Estimates from a network trained on simulations for real and hypothetical materials (not simulated directly)

According to ML-r2SCAN, Ti$_{6}$RhSn$_{2}$ in #189 has an elastic constant (C44) of 69 GPa. According to ML-r2SCAN, Ba3Mg9Al2 in Immm has an elastic constant (C44) of 18 GPa.